Estimates, from a fitted model

# ML-estimated average volume per atom [Å³ per atom]
Sr2InRuS6 is 22
FeTeClO4 is 15.5
Sr3Pd2 is 31
YMnAl is 20
MgAg2C4S4N4 is 19.8
BaMn3AsF9 is 14.3
Sr2Tl5I4H8N2O4 is 21
CsVTeO2 is 26
BaNdYO4 is 16.3
LaPd2 is 19.7
CeBi2C3NO6F is 14.4
Nb2SrSn4 is 24
EuCoAl4Ge2 is 18.7
BeH8SeO8 is 9.7
Eu2PCl is 28
MgTeO4 is 11.0